Calculated results with some random noise added

crystal	system	functional	remark	ε(0/-2) referenced to the valence band edge [eV]
ferroelectric orthorhombic HfO2	Ti substituting for Hf and a single Mg atom replacing Hf on neighbouring sites	approximate HSE06	the host may rearrange around Mg_Hf–Ti_Hf(0)	1.14